Surrogate-model predictions

When VRh$_{3}$(110) grown on Ti$_{5}$Si$_{3}$(10-10) is calculated with ML-estimated r²SCAN+rVV10, the work of separation is 5.64 J/m².
When InSb(110) grown on CoO(100) is calculated with ML-estimated r²SCAN+rVV10, the work of separation is 0.6 J/m².
When Os(0001) grown on PdTe(0001) is calculated with ML-estimated r²SCAN+rVV10, the work of separation is 3.17 J/m².
When Mo(111) grown on As(0001) is calculated with ML-estimated r²SCAN+rVV10, the work of separation is 2.68 J/m².
We ran ML-estimated r²SCAN+rVV10 on Ca$_{3}$GeO(121) grown on AgInO$_{2}$(01-12) and found that its work of separation is 1.82 J/m².
We ran ML-estimated r²SCAN+rVV10 on Sr(10-10) grown on Ru$_{7}$B$_{3}$(0001) and found that its work of separation is 2.78 J/m².
We ran ML-estimated r²SCAN+rVV10 on Pm-3m TaIr3(100) on R-3m CdCN2(01-12) (remark: this method failed a lab check: work of separation) and found that its work of separation is 1.82 J/m².
When P-3m1 PtTe2(0001) on C2/m BiSe2(10-1) is calculated with ML-estimated r²SCAN+rVV10 (remark: this method failed a lab check: work of separation), the work of separation is 0.39 J/m².